* NaGdP₂S₆ [P-1]: ML-r²SCAN logarithmic volume derivative of the magnetic moment -0.01